Surrogate-model predictions

* monoclinic ZrO2, complex of a vacancy on the Zr site and a Cu atom at an interstitial site: ML-HSE06 (remark: shallow levels aren't counted) thermodynamic -2/-3 level above the valence band 3.51 eV
* wurtzite AlN (P63mc), Mn_Al-Sn_Al complex: surrogate HSE06 charge-conserving binding energy for Mn_Al(+2) + Sn_Al(+1) → Mn_Al–Sn_Al(+3) -1.05 eV
* rutile GeO2, complex of Cu on the Ge site and a Ga atom occupying a Ge site: ML-estimated HSE06 complex binding energy, Cu_Ge(-1) + Ga_Ge(-1) → Cu_Ge–Ga_Ge(-2) -0.15 eV
* rock-salt MgO, nearest-neighbour pair of substitutional Ni on the Mg site and interstitial Ni: ML-estimated HSE06 binding energy for Ni_Mg(0) + Ni_i(0) → Ni_Mg–Ni_i(0) 0.68 eV